These calculated values have been blurred a little, so none is exact

approximate HSE06 gives a complex of Zr substituting for Si and a vacancy on the Si sublattice at nearest-neighbour separation in α-quartz SiO2 (remark: Zr_Si–v_Si(-2) can rearrange into a lower defect; Zr_Si–v_Si(-2) may not be converged; Zr_Si–v_Si(-4) can rearrange into a lower defect; Zr_Si–v_Si(-4) has rearranged away from the named sites; Zr_Si–v_Si(-4) may not be converged; Zr_Si–v_Si can rearrange into a lower defect) a transition level above valence band (-2/-4) of 6.07 eV.